Surrogate-model predictions

Within estimated HSE06, the complex formed by Fe replacing B and Sn replacing B in h-BN (remark: shallow levels aren't counted) is found to have a charge-state transition level (0/+) referenced to the VBM of 2.21 eV. The complex formed by C replacing Ga and Re replacing Ga in zinc-blende GaAs was studied in ML-estimated HSE06 (remark: shallow levels aren't counted), where its charge-state transition level (0/+) referenced to the VBM equals 0.95 eV. Within ML-HSE06, Cu on Si's site next to Hf on Si's site in alpha-quartz SiO2 [P3221] (remark: shallow levels aren't counted) is found to have a charge-state transition level (3-/2-) referenced to the VBM of 5.04 eV. Within ML-predicted HSE06, N on O's site next to interstitial Ni in Cu2O [Pn-3m] (remark: shallow levels aren't counted) is found to have a charge-state transition level (-/0) referenced to the VBM of 1.59 eV.